Properties predicted by machine learning:

Task: estimate the ML-r2SCAN+rVV10 with HSE06 band edges result for a Pnma NiGe(011) contact on Fm-3m Li2O(111) (remark: this method failed a lab check).
Answer: electron injection barrier 3.94 eV